A fitted model's guesses for possibly hypothetical materials (not simulated directly):

Q: What does ML-r²SCAN give for Zr3TiFeRh4W3 (Pm)?
A: The spin polarisation of current is -3 %.